Machine-learning estimates, not calculations

P4/mbm Hf3Si2(100) on Ibam V6Si5(010) by ML-predicted r2SCAN+rVV10 => ideal work of separation 4 J m-2
Al(100)/PrB6(111) by ML-predicted r2SCAN+rVV10 => ideal work of separation 1.4 J m-2
LaRh2(100)/RbF(100) by ML-predicted r2SCAN+rVV10 (remark: this method failed a lab check: work of separation) => ideal work of separation 0.6 J m-2
I4/m Hf5Te4(110) on Pm-3m RuAl(111) by ML-predicted r2SCAN+rVV10 => ideal work of separation 2.9 J m-2